Calculated results with some random noise added

- 4H-SiC (P63mc), Cl occupying one C site paired with a single Sc atom replacing Si at nearest-neighbour distance: approximate HSE06 transition level below conduction band (+2/+1) 0.47 eV